Machine-learning estimates, not calculations

## platinum(100) (Fm-3m)/KSnAs(10-10) (P63mc) interface
ML-estimated r2SCAN+rVV10 results
remark: this method failed a lab check: work of separation
interface separation energy: 2.34 J/m2